Estimated by a model fitted to DFT

With estimated r²SCAN+rVV10, we obtain for Fm-3m PbTe(100) with a Pm-3m TiIr₃(110) overlayer (remark: this method failed a lab check: work of separation) a work per unit area to separate the interface into two free surfaces of 2.5 J m-2.

With estimated r²SCAN+rVV10, we obtain for R-3m Pt₂Te₃(0001) with a P4/mmm NbIr(100) overlayer a work per unit area to separate the interface into two free surfaces of 2 J m-2.

With estimated r²SCAN+rVV10, we obtain for Pmmm KAuO₂(001) with a Pnma CaH₂(001) overlayer a work per unit area to separate the interface into two free surfaces of 0.2 J m-2.

Calculations on the spinel-type MgGa₂O₄(001)/Os(0001) interface with estimated r²SCAN+rVV10 (remark: this method failed a lab check: a work of adhesion's change between two substrates) yield a reversible work per unit area to separate the interface into two free surfaces of 1.2 J m-2.

Calculations on Pm-3m YZn(110) on P3121 AlPO4(10-10) with estimated r²SCAN+rVV10 (remark: this method failed a lab check: work of separation) yield a work per unit area to separate the interface into two free surfaces of 1.7 J m-2.

Calculations on Pm-3m YZn(100) on P-3m1 BaMg2Bi2(0001) with estimated r²SCAN+rVV10 (remark: this method failed a lab check: work of separation) yield a work per unit area to separate the interface into two free surfaces of 1.7 J m-2.

Calculations on F-43m GaAs(111)A with a P6₃/mcm Zr₅Al₃C(0001) overlayer with estimated r²SCAN+rVV10 (remark: this method failed a lab check: work of separation) yield a work per unit area to separate the interface into two free surfaces of 2.9 J m-2.

With estimated r²SCAN+rVV10, we obtain for NiAl(110) on LaScO3(010) (orthorhombic perovskite structure) (remark: this method failed a lab check: a work of adhesion's change between two substrates) a reversible work per unit area to separate the interface into two free surfaces of 1.5 J m-2.

Calculations on P63/mmc Zn(0001) on I4/mmm NbGa3(101) with estimated r²SCAN+rVV10 yield a work per unit area to separate the interface into two free surfaces of 2.1 J m-2.

With estimated r²SCAN+rVV10, we obtain for Cmcm Pd3S(001) on Ibam V6Si5(011) a work per unit area to separate the interface into two free surfaces of 3.4 J m-2.

With estimated r²SCAN+rVV10, we obtain for I4₁/amd Sn(101) with a P6₃/mmc V₂GaC(0001) overlayer a work per unit area to separate the interface into two free surfaces of 3.3 J m-2.

Calculations on the rhenium diboride-type ReB₂(10−10)/Tl(0001) interface with estimated r²SCAN+rVV10 (remark: this method has passed no lab check, and failed one on pairs that react) yield a reversible work per unit area to separate the interface into two free surfaces of 2.1 J m-2.

Calculations on F-43m CuI(110) on P-62m SrP(10-10) with estimated r²SCAN+rVV10 yield a work per unit area to separate the interface into two free surfaces of 0.9 J m-2.

Calculations on Fm-3m LaTe(100) on Pnma PbCl2(001) with estimated r²SCAN+rVV10 (remark: this method failed a lab check: work of separation) yield a work per unit area to separate the interface into two free surfaces of 0.6 J m-2.

Calculations on Pnnm FeSe₂(010) with a Fm-3m Co(100) overlayer with estimated r²SCAN+rVV10 (remark: this method failed a lab check: work of separation) yield a work per unit area to separate the interface into two free surfaces of 2.2 J m-2.

Calculations on R-3m Sr₂NBr(10-14) with a Fm-3m RbBr(110) overlayer with estimated r²SCAN+rVV10 yield a work per unit area to separate the interface into two free surfaces of 0.4 J m-2.

Calculations on P-31c Ti6O(0001) on Fm-3m PbSe(110) with estimated r²SCAN+rVV10 (remark: this method failed a lab check: work of separation) yield a work per unit area to separate the interface into two free surfaces of 2.3 J m-2.

With estimated r²SCAN+rVV10, we obtain for P4/mmm FePd(101) on R-3c Al2O3(0001) (remark: this method failed a lab check: work of separation) a work per unit area to separate the interface into two free surfaces of 1.5 J m-2.

Calculations on C2/m TaAs2(10-1) on P63/mmc InGaO3(0001) with estimated r²SCAN+rVV10 (remark: this method failed a lab check: work of separation) yield a work per unit area to separate the interface into two free surfaces of 1.3 J m-2.

With estimated r²SCAN+rVV10, we obtain for I4/mmm Pa(101) with a Pm-3m FeRh(110) overlayer a work per unit area to separate the interface into two free surfaces of 4 J m-2.

With estimated r²SCAN+rVV10, we obtain for F-43m LiAlGe(110) with a Pnnm Ti₂Se(100) overlayer (remark: this method failed a lab check: work of separation) a work per unit area to separate the interface into two free surfaces of 1.8 J m-2.

Calculations on Fm-3m ThN(100) on F-43m InAs(110) with estimated r²SCAN+rVV10 (remark: this method failed a lab check: work of separation) yield a work per unit area to separate the interface into two free surfaces of 1.5 J m-2.

Calculations on P3₁21 Se(10-10) with a P-31m CaSb₂O₆(11-20) overlayer with estimated r²SCAN+rVV10 yield a work per unit area to separate the interface into two free surfaces of 0.4 J m-2.

Calculations on Fdd2 TiP2S6(100) on Cmc21 Ge2ON2(110) with estimated r²SCAN+rVV10 yield a work per unit area to separate the interface into two free surfaces of 0.4 J m-2.